Estimates from a network trained on simulations (not simulated directly).

We ran ML-r2SCAN+rVV10 on MoSnSe4 [P-6m2] and found that its electron effective mass me* along the c direction is 0.79 m_0.
When PbRuO4 [I41/a] is calculated with ML-DFT (r2SCAN), the electron effective mass me* along the c direction is 3.8 m_0.
When TaCd2LaRa2O8 [P4/mmm] is calculated with ML-DFT (r2SCAN), the electron effective mass me* along the c direction is 0.77 m_0.
We ran ML-DFT (r2SCAN) on K3LiP2O6Br2 [P-3m1] and found that its electron effective mass me* along the c direction is 0.50 m_0.
We ran ML-r2SCAN+rVV10 on YCsS2 [R-3m] and found that its electron effective mass me* along the c direction is 0.51 m_0.
We ran ML-r2SCAN+U on LiFeGeO4 [Imma] and found that its electron effective mass me* along the c direction is 6.4 m_0.
We ran ML-DFT (r2SCAN) on TiAs4O12 [C2/c] and found that its electron effective mass me* along the c direction is 1.30 m_0.
When CoSc7I12 [R-3] is calculated with ML-r2SCAN+rVV10, the electron effective mass me* along the c direction is 4.5 m_0.
We ran ML-r2SCAN+rVV10 on Ga3SeCl7 [P3m1] and found that its electron effective mass me* along the c direction is 0.71 m_0.
When Au4KCsGe2 [I-4m2] is calculated with ML-r2SCAN+rVV10, the electron effective mass me* along the c direction is 0.92 m_0.
When TiLiRbCs6Br11 [P312] is calculated with ML-r2SCAN+rVV10, the electron effective mass me* along the c direction is 10.9 m_0.
When CdSrGeSe4 [Ama2] is calculated with ML-r2SCAN+rVV10, the electron effective mass me* along the c direction is 0.35 m_0.